Machine-learning estimates, not calculations

Crystal & Theory & W$_{sep}$ [J/m2] \\
\hline
Sr$_4$P$_2$O(001)/cubic C(110) stack & surrogate r²SCAN+rVV10 & 1.06 \\
TiAl(101)/HfC(100) stack & surrogate r²SCAN+rVV10 & 2.49 \\
SrMg(111)/V(110) stack & surrogate r²SCAN+rVV10 & 2.2 \\
F-43m YNiSb(100) on F-43m InSb(100) & surrogate r²SCAN+rVV10 & 1.78 \\
body-centered cubic W(110)/BaNb$_4$O$_6$(100) stack & surrogate r²SCAN+rVV10 & 3.64 \\
MnPt(101)/TiGa$_3$(101) stack & surrogate r²SCAN+rVV10 & 3.32 \\